Estimated by a model fitted to DFT

[ML-r2SCAN+rVV10] Im-3m Ta(110) on I4/mmm ZrH2(112): work of separation W_sep = 2.9 J/m2
[ML-r2SCAN+rVV10] hexagonal Cd(0001)/orthorhombic Ta₃N₅(001) (remark: this method failed a lab check: work of separation): work of separation W_sep = 0.9 J/m2
[ML-r2SCAN+rVV10] rhombohedral Sr₃P₂O₈(0001)/orthorhombic CsS(010): work of separation W_sep = 0.3 J/m2
[ML-r2SCAN+rVV10] cubic BaMoO₃(100)/cubic MgAl₂O₄(100) (remark: this method failed a lab check: work of separation): work of separation W_sep = 2.2 J/m2